Learned estimates of DFT results for materials that may not exist (not simulated directly)

Calculations on cubic LaRh2(111) deposited on orthorhombic GeF2(100) with ML-r2SCAN+rVV10 (remark: this method failed a lab check) yield a work of separation W_sep of 2.4 J/m2.
Calculations on the (211) surface of AgRhP2O7 in P21/c with ML-DFT-r2SCAN yield an ionization energy of 6.4 eV.
Calculations on AlTi(BO3)2 in R-3 (at 300 K) with ML-r2SCAN+U yield an isotope-pure lattice thermal conductivity (LTC) of 25 W/mK.
Calculations on Rb1 Se4 Tm1 Zr1 in #2 with ML-r2SCAN+rVV10 yield a compression modulus of 29 GPa.
With ML-DFT-r2SCAN, we obtain for a neutral Li vacancy in Ag1 Li1 Zn14 in #38 (Li-rich) an E_form of 0.7 eV.
With ML-r2SCAN+rVV10, we obtain for CaYAgTe3 in P21/m a hole effective mass of 0.5 mₑ.
With ML-r2SCAN+rVV10, we obtain for melt-quenched amorphous BaSiAlOxNy (Ba:Si:Al = 62:25:13, O:N = 94:6) (remark: a learned potential made the glass) a modulus of elasticity of 52 GPa.
With ML-DFT-r2SCAN, we obtain for Sc1 Sn1 Zn1 in #194 a formation energy per atom of -0.5 eV/atom.
With ML-DFT-r2SCAN, we obtain for a neutral Si vacancy in As2 Ir10 La3 Mg2 Si3 in #166 (Si-rich) an E_form of 3.6 eV.
Calculations on Mn1 O8 Pb4 Ti1 in #65 with ML-DFT-HSE06 yield a predicted VBM–CBM gap of 2.1 eV.
Calculations on Cr(110) on Sn-ended CaSnO3(010) (orthorhombic perovskite structure) with ML-r2SCAN+rVV10 with HSE06 band edges yield an n-type barrier height of 0.6 eV.
Calculations on a neutral Mg vacancy in Mg2 Ni1 Sr1 in #63 (Mg-rich) with ML-DFT-r2SCAN yield an E_form of 1.2 eV.
With ML-DFT-HSE06, we obtain for melt-quenched amorphous SiLaTiOxNy (Si:La:Ti = 83:13:4, O:N = 64:36) (remark: a learned potential made the glass) a predicted E_g including tail states of 3.6 eV.
With ML-r2SCAN with HSE06's shift, we obtain for melt-quenched amorphous Ga0.19Ge0.51Se0.3 (remark: a learned potential made the glass; this method failed a lab check) a predicted Tauc optical gap of 0.7 eV.
With an ML model of a dielectric-dependent hybrid + spin-orbit coupling, we obtain for a PbHfO3/Ba0.5Sr0.5Zr0.25Hf0.75O3 heterostructure grown on LaAl0.75Ga0.25O3(001) (remark: this method failed a lab check) a CBO (Ba0.5Sr0.5Zr0.25Hf0.75O3 − PbHfO3) of 1.4 eV.
Calculations on N on the Se site in Ba6 S5 Se1 in #25 with ML-r2SCAN+rVV10 with HSE06 band edges (remark: further charges may be stable) yield a (0/1+) thermodynamic transition level above the valence band edge of 0.9 eV.
With ML-DFT-r2SCAN, we obtain for a pair of B_Hf and Hf_B antisite defects in B6 Ba3 Hf5 O31 Sr9 in #1 (charge: 0) a total energy change on exchanging the positions of two nearby atoms of 2.4 eV.
With ML-r2SCAN+rVV10, we obtain for Ba1 Ca1 O2 in #62 a predicted VBM–CBM gap of 3.2 eV.
With ML-HSE06 with spin-orbit coupling where it matters, over all directions, we obtain for In4 S5 Se5 Ti2 in #150 a CBM effective mass of 1.0 mₑ.
Calculations on Cs1 Ga1 O5 S1 in #15 with ML-DFT-HSE06 yield a predicted VBM–CBM gap of 5.8 eV.
With ML-DFT-r2SCAN, we obtain for Ca1 Ge2 Hf1 in #62 a predicted VBM–CBM gap of 0.0 eV.
With ML-DFT-r2SCAN, we obtain for amorphous SiO2/HfO2 with a mixed-oxide dipole layer (75% Ti, 25% Cs) (remark: a learned potential made the glass; this method failed a lab check; the HfO2 is largely crystalline) a threshold voltage shift of -0.65 V.
With ML-r2SCAN with HSE06 band edges, we obtain for Er2Pt on 6H-SiC(0001) (remark: this method failed a lab check; 4f levels left out) an n-type barrier height of 1.0 eV.
With ML-r2SCAN+rVV10 with HSE06 band edges, we obtain for TaN(10-10) (P-62m) deposited on orthorhombic BaMgF4(010), fit 2 (remark: this method failed a lab check) an n-type barrier height of 2.0 eV.